Output of a DFT surrogate for real and hypothetical materials

formula	space group	method	R at the reflectance dip [%]
trigonal Cu3Mn2V4	P-3m1, No. 164	ML-r2SCAN	51.1
trigonal Pt2SbTi	P31m, No. 157	ML-r2SCAN	47.3
rhombohedral Bi3Cu4SnSr2	R-3m, No. 166	ML-r2SCAN+rVV10	41.9
hexagonal Cu3Ga12NiSi4Y4	P6/mmm, No. 191	ML-r2SCAN	57.6
tetragonal AuCaLaSi2	I-4m2, No. 119	ML-r2SCAN	43.5
ScFe3Ga4	P4/mmm	ML-r2SCAN	47.8
rhombohedral Al6Au12Gd3Mg15Nd	R-3m, No. 166	ML-r2SCAN	55.2
hexagonal B21Mn4Si3Ti13	P-6m2, No. 187	ML-r2SCAN	46.3
tetragonal SiTi3	I4/mmm, No. 139	ML-r2SCAN	49.6
monoclinic CaPdSi5	Cm, No. 8	ML-r2SCAN	47.7
LaPd2B2N	I4/mmm	ML-r2SCAN	27.0
trigonal AlSe2Y4	P-31m, No. 162	ML-r2SCAN	32.2
InGaAu	P-1	ML-r2SCAN	67.4
monoclinic MoTa6	C2/m, No. 12	ML-r2SCAN	45.5
trigonal Al2AsCHf4	P-3m1, No. 164	ML-r2SCAN	43.3
Pb4In5Ge2	P2/m	ML-r2SCAN	73.3
monoclinic PtRhSn4	C2/c, No. 15	ML-r2SCAN	53.9
orthorhombic Cu2PdV	Pmmn, No. 59	ML-r2SCAN	53.9
rhombohedral N8Re3Y5	R-3m, No. 166	ML-r2SCAN	32.5
monoclinic Ho4ScSe2Te	P2/m, No. 10	ML-r2SCAN+rVV10	28.2
tetragonal Al3Ca2MgSi4	P-4m2, No. 115	ML-r2SCAN	44.8
BaPd2P2	I4/mmm	ML-r2SCAN	31.4
tetragonal Pd2TiZn9	I41/amd, No. 141	ML-r2SCAN	54.2
hexagonal Bi2Ge2InLa12Pd4Pt	P-6m2, No. 187	ML-r2SCAN	40.1